Estimates from a network trained on simulations for known or invented materials

* triclinic C2H9N9O in P-1: ML-GW (G0W0 from r2SCAN) estimated Eg (with SOC) 6.72 eV
* orthorhombic AcBr2Cl in Cmcm: ML-r2SCAN+rVV10 shifted to the HSE06 gap direct absorption onset at α = 1 μm⁻¹ 5.61 eV